| formula | theory | remark | refractive index (633 nm) |
|---|---|---|---|
| amorphous Si64La36 oxynitride with 47% N | ML-r²SCAN with HSE06's shift | a learned potential made the glass; this method failed a lab check | 1.99 |